- In₀.₂₅Ga₀.₇₅N–Al₀.₄₃₇₅Ga₀.₅₆₂₅N heterointerface, pseudomorphic on In₀.₂₅Al₀.₁₂₅Ga₀.₆₂₅N(10−10): ML-HSE06 + SOC (remark: this method failed a lab check) conduction-band edge of Al₀.₄₃₇₅Ga₀.₅₆₂₅N above that of In₀.₂₅Ga₀.₇₅N 0.90 eV
- GaAs–Ge₀.₉₀₆₂₅Sn₀.₀₉₃₇₅ heterointerface, pseudomorphic on AlAs₀.₅₆₂₅P₀.₄₃₇₅(001): ML-HSE06 + SOC (remark: this method failed a lab check) conduction-band edge of Ge₀.₉₀₆₂₅Sn₀.₀₉₃₇₅ above that of GaAs -0.16 eV
- AlAs₀.₄₃₇₅P₀.₅₆₂₅–GaAs₀.₇₅P₀.₂₅ heterointerface, pseudomorphic on GaAs(001): ML-HSE06 + SOC (remark: this method failed a lab check) conduction-band edge of GaAs₀.₇₅P₀.₂₅ above that of AlAs₀.₄₃₇₅P₀.₅₆₂₅ 0.30 eV
- In₀.₆₈₇₅Al₀.₁₈₇₅Ga₀.₁₂₅As₀.₆₈₇₅P₀.₃₁₂₅–In₀.₅₆₂₅Al₀.₄₃₇₅P heterointerface, pseudomorphic on In₀.₂₅Ga₀.₇₅As(001): ML-HSE06 + SOC (remark: this method failed a lab check) conduction-band edge of In₀.₅₆₂₅Al₀.₄₃₇₅P above that of In₀.₆₈₇₅Al₀.₁₈₇₅Ga₀.₁₂₅As₀.₆₈₇₅P₀.₃₁₂₅ 0.41 eV
- CdS₀.₃₇₅Te₀.₆₂₅–Hg₀.₆₂₅Zn₀.₃₇₅Te heterointerface, pseudomorphic on CdTe(001): ML-HSE06 + SOC (remark: this method failed a lab check) conduction-band edge of Hg₀.₆₂₅Zn₀.₃₇₅Te above that of CdS₀.₃₇₅Te₀.₆₂₅ -0.32 eV
- Al₀.₆₈₇₅Ga₀.₃₁₂₅As–ZnS₀.₃₁₂₅Te₀.₆₈₇₅ heterointerface, pseudomorphic on GaAs(001): ML-HSE06 + SOC (remark: this method failed a lab check) conduction-band edge of ZnS₀.₃₁₂₅Te₀.₆₈₇₅ above that of Al₀.₆₈₇₅Ga₀.₃₁₂₅As 0.06 eV
- In₀.₃₁₂₅Ga₀.₆₈₇₅As₀.₃₇₅Sb₀.₆₂₅–In₀.₅Al₀.₁₈₇₅Ga₀.₃₁₂₅As₀.₈₁₂₅Sb₀.₁₈₇₅ heterointerface, pseudomorphic on InP(110): ML-HSE06 + SOC (remark: this method failed a lab check) conduction-band edge of In₀.₅Al₀.₁₈₇₅Ga₀.₃₁₂₅As₀.₈₁₂₅Sb₀.₁₈₇₅ above that of In₀.₃₁₂₅Ga₀.₆₈₇₅As₀.₃₇₅Sb₀.₆₂₅ -0.21 eV
- In0.1875Al0.8125As0.6875P0.3125/In0.25Ga0.75As0.375P0.625 on In0.125Ga0.875P(110): ML-HSE06 + SOC (remark: this method failed a lab check) conduction-band edge of In₀.₂₅Ga₀.₇₅As₀.₃₇₅P₀.₆₂₅ above that of In₀.₁₈₇₅Al₀.₈₁₂₅As₀.₆₈₇₅P₀.₃₁₂₅ 0.37 eV
- In₀.₃₁₂₅Ga₀.₆₈₇₅As₀.₄₃₇₅P₀.₅₆₂₅–Ge heterointerface, pseudomorphic on In₀.₃₇₅Al₀.₆₂₅P(001): ML-HSE06 + SOC (remark: this method failed a lab check) conduction-band edge of Ge above that of In₀.₃₁₂₅Ga₀.₆₈₇₅As₀.₄₃₇₅P₀.₅₆₂₅ -0.03 eV
- Si₀.₅₃₁₂₅Ge₀.₄₆₈₇₅–Si₀.₇₁₈₇₅Ge₀.₂₈₁₂₅ heterointerface, pseudomorphic on Si₀.₅Ge₀.₅(001): ML-HSE06 + SOC (remark: this method failed a lab check) conduction-band edge of Si₀.₇₁₈₇₅Ge₀.₂₈₁₂₅ above that of Si₀.₅₃₁₂₅Ge₀.₄₆₈₇₅ -0.18 eV
- GaSb–In₀.₂₅Al₀.₇₅Sb heterointerface, pseudomorphic on InP(001): ML-HSE06 + SOC (remark: this method failed a lab check) conduction-band edge of In₀.₂₅Al₀.₇₅Sb above that of GaSb -0.09 eV
- Ga₀.₈₇₅Al₀.₁₂₅As₀.₆₈₇₅P₀.₃₁₂₅–Al₀.₅₆₂₅Ga₀.₄₃₇₅As heterointerface, pseudomorphic on Si(001): ML-HSE06 + SOC (remark: this method failed a lab check) conduction-band edge of Al₀.₅₆₂₅Ga₀.₄₃₇₅As above that of Ga₀.₈₇₅Al₀.₁₂₅As₀.₆₈₇₅P₀.₃₁₂₅ -0.06 eV
- GaP–AlAs₀.₈₁₂₅P₀.₁₈₇₅ heterointerface, pseudomorphic on AlAs₀.₀₆₂₅P₀.₉₃₇₅(001): ML-HSE06 + SOC (remark: this method failed a lab check) conduction-band edge of AlAs₀.₈₁₂₅P₀.₁₈₇₅ above that of GaP -0.43 eV
- Zn₀.₅₆₂₅Cd₀.₄₃₇₅Se–Zn₀.₄₃₇₅Cd₀.₅₆₂₅Se heterointerface, pseudomorphic on InP(001): ML-HSE06 + SOC (remark: this method failed a lab check) conduction-band edge of Zn₀.₄₃₇₅Cd₀.₅₆₂₅Se above that of Zn₀.₅₆₂₅Cd₀.₄₃₇₅Se -0.09 eV
- In₀.₇₅Ga₀.₂₅As–In₀.₈₇₅Ga₀.₁₂₅As₀.₃₁₂₅P₀.₆₈₇₅ heterointerface, pseudomorphic on InP(001): ML-HSE06 + SOC (remark: this method failed a lab check) conduction-band edge of In₀.₈₇₅Ga₀.₁₂₅As₀.₃₁₂₅P₀.₆₈₇₅ above that of In₀.₇₅Ga₀.₂₅As 0.29 eV
- Ge–ZnS heterointerface, pseudomorphic on GaAs(001): ML-HSE06 + SOC (remark: this method failed a lab check) conduction-band edge of ZnS above that of Ge 0.08 eV
- In₀.₁₂₅Al₀.₄₃₇₅Ga₀.₄₃₇₅N–Al₀.₈₇₅Ga₀.₁₂₅N heterointerface, pseudomorphic on In₀.₁₈₇₅Ga₀.₈₁₂₅N(0001): ML-HSE06 + SOC (remark: this method failed a lab check) conduction-band edge of Al₀.₈₇₅Ga₀.₁₂₅N above that of In₀.₁₂₅Al₀.₄₃₇₅Ga₀.₄₃₇₅N 0.87 eV
- In0.3125Ga0.6875As0.25Sb0.75/Hg0.3125Mg0.6875S0.0625Se0.125Te0.8125 on In0.5Al0.5As(001): ML-HSE06 + SOC (remark: this method failed a lab check) conduction-band edge of Hg₀.₃₁₂₅Mg₀.₆₈₇₅S₀.₀₆₂₅Se₀.₁₂₅Te₀.₈₁₂₅ above that of In₀.₃₁₂₅Ga₀.₆₈₇₅As₀.₂₅Sb₀.₇₅ 0.16 eV
- In₀.₇₅Al₀.₂₅As–In₀.₁₈₇₅Al₀.₈₁₂₅As₀.₁₈₇₅Sb₀.₈₁₂₅ heterointerface, pseudomorphic on GaSb(001): ML-HSE06 + SOC (remark: this method failed a lab check) conduction-band edge of In₀.₁₈₇₅Al₀.₈₁₂₅As₀.₁₈₇₅Sb₀.₈₁₂₅ above that of In₀.₇₅Al₀.₂₅As 1.09 eV
- In0.4375Ga0.5625As0.9375Sb0.0625/In0.25Al0.0625Ga0.6875As on In0.625Ga0.375Sb(001): ML-HSE06 + SOC (remark: this method failed a lab check) conduction-band edge of In₀.₂₅Al₀.₀₆₂₅Ga₀.₆₈₇₅As above that of In₀.₄₃₇₅Ga₀.₅₆₂₅As₀.₉₃₇₅Sb₀.₀₆₂₅ 0.09 eV
- AlP₀.₉₃₇₅Sb₀.₀₆₂₅–GaP heterointerface, pseudomorphic on InP(001): ML-HSE06 + SOC (remark: this method failed a lab check) conduction-band edge of GaP above that of AlP₀.₉₃₇₅Sb₀.₀₆₂₅ 0.11 eV
- CdS–In₀.₄₃₇₅Al₀.₅₆₂₅As₀.₆₂₅P₀.₃₇₅ heterointerface, pseudomorphic on In₀.₃₁₂₅Ga₀.₆₈₇₅P(110): ML-HSE06 + SOC (remark: this method failed a lab check) conduction-band edge of In₀.₄₃₇₅Al₀.₅₆₂₅As₀.₆₂₅P₀.₃₇₅ above that of CdS 0.62 eV
- Si₀.₂₅Ge₀.₇₅–In₀.₁₈₇₅Al₀.₈₁₂₅As₀.₄₃₇₅P₀.₅₆₂₅ heterointerface, pseudomorphic on GaAs(110): ML-HSE06 + SOC (remark: this method failed a lab check) conduction-band edge of In₀.₁₈₇₅Al₀.₈₁₂₅As₀.₄₃₇₅P₀.₅₆₂₅ above that of Si₀.₂₅Ge₀.₇₅ 0.04 eV
- MgSe0.75Te0.25/Si0.96875Sn0.03125 on Ge(110): ML-HSE06 + SOC (remark: this method failed a lab check) conduction-band edge of Si₀.₉₆₈₇₅Sn₀.₀₃₁₂₅ above that of MgSe₀.₇₅Te₀.₂₅ -0.45 eV
- InAs–Al₀.₇₅Ga₀.₂₅As₀.₃₁₂₅Sb₀.₆₈₇₅ heterointerface, pseudomorphic on InAs(001): ML-HSE06 + SOC (remark: this method failed a lab check) conduction-band edge of Al₀.₇₅Ga₀.₂₅As₀.₃₁₂₅Sb₀.₆₈₇₅ above that of InAs 1.24 eV
- ZnO/In0.3125Al0.5625Ga0.125N on GaN(0001): ML-HSE06 + SOC (remark: this method failed a lab check) conduction-band edge of In₀.₃₁₂₅Al₀.₅₆₂₅Ga₀.₁₂₅N above that of ZnO 0.07 eV
- In₀.₅₆₂₅Ga₀.₄₃₇₅As₀.₉₃₇₅P₀.₀₆₂₅–In₀.₃₁₂₅Al₀.₆₈₇₅As heterointerface, pseudomorphic on GaAs₀.₈₇₅P₀.₁₂₅(110): ML-HSE06 + SOC (remark: this method failed a lab check) conduction-band edge of In₀.₃₁₂₅Al₀.₆₈₇₅As above that of In₀.₅₆₂₅Ga₀.₄₃₇₅As₀.₉₃₇₅P₀.₀₆₂₅ 0.36 eV
- In0.5Ga0.5As0.4375P0.5625/Al0.375Ga0.625As0.75P0.25 on GaAs(001): ML-HSE06 + SOC (remark: this method failed a lab check) conduction-band edge of Al₀.₃₇₅Ga₀.₆₂₅As₀.₇₅P₀.₂₅ above that of In₀.₅Ga₀.₅As₀.₄₃₇₅P₀.₅₆₂₅ 0.38 eV
- In₀.₂₅Ga₀.₇₅As–In₀.₄₃₇₅Al₀.₄₃₇₅Ga₀.₁₂₅P heterointerface, pseudomorphic on GaAs(110): ML-HSE06 + SOC (remark: this method failed a lab check) conduction-band edge of In₀.₄₃₇₅Al₀.₄₃₇₅Ga₀.₁₂₅P above that of In₀.₂₅Ga₀.₇₅As 0.37 eV
- In₀.₆₈₇₅Al₀.₃₁₂₅As₀.₈₇₅P₀.₁₂₅–In₀.₃₇₅Al₀.₆₂₅As₀.₈₁₂₅P₀.₁₈₇₅ heterointerface, pseudomorphic on InP(110): ML-HSE06 + SOC (remark: this method failed a lab check) conduction-band edge of In₀.₃₇₅Al₀.₆₂₅As₀.₈₁₂₅P₀.₁₈₇₅ above that of In₀.₆₈₇₅Al₀.₃₁₂₅As₀.₈₇₅P₀.₁₂₅ 0.33 eV
- AlAs₀.₈₇₅Sb₀.₁₂₅–GaAs₀.₁₈₇₅P₀.₈₁₂₅ heterointerface, pseudomorphic on GaAs(110): ML-HSE06 + SOC (remark: this method failed a lab check) conduction-band edge of GaAs₀.₁₈₇₅P₀.₈₁₂₅ above that of AlAs₀.₈₇₅Sb₀.₁₂₅ 0.16 eV
- Zn0.5625Cd0.4375S0.125Se0.875/In0.875Ga0.125P on GaAs(110): ML-HSE06 + SOC (remark: this method failed a lab check) conduction-band edge of In₀.₈₇₅Ga₀.₁₂₅P above that of Zn₀.₅₆₂₅Cd₀.₄₃₇₅S₀.₁₂₅Se₀.₈₇₅ 0.14 eV